Surrogate-model predictions

ML-estimated r2SCAN+rVV10 predicts that a film of I4/mmm In(110) on Pm-3n Nb3Au(110) has a separation work of 3.11 J m⁻².
ML-estimated r2SCAN+rVV10 gives Fd-3m HfMo2(111) on Fm-3m YB12(111) a separation work of 8.05 J m⁻².
ML-estimated r2SCAN+rVV10 gives a film of P-3m1 TiSe2(0001) on R-3 ZnSnF6(01-12) (remark: this method failed a lab check: work of separation) a separation work of 0.17 J m⁻².
ML-estimated r2SCAN+rVV10 predicts that a film of P-62m Pd2Ge(11-21) on P63/mmc Cd(0001) has a separation work of 1.79 J m⁻².